Machine-learning estimates for possibly hypothetical materials

## Ag2GeMgS4 (space group I-4)
ML-r2SCAN + SOC results
valence-band linear Rashba/Dresselhaus spin-splitting coefficient: 0.1457 eV Å

## Ge19H14N4OS (space group P-1)
ML-r2SCAN + SOC results
valence-band linear Rashba/Dresselhaus spin-splitting coefficient: 0.0000 eV Å

## Ag2Br7Cs2Sb (space group P1)
ML-r2SCAN + SOC results
valence-band linear Rashba/Dresselhaus spin-splitting coefficient: 0.1456 eV Å

## C14H14BrNO (space group P-1)
ML-r2SCAN + SOC results
valence-band linear Rashba/Dresselhaus spin-splitting coefficient: 0.0000 eV Å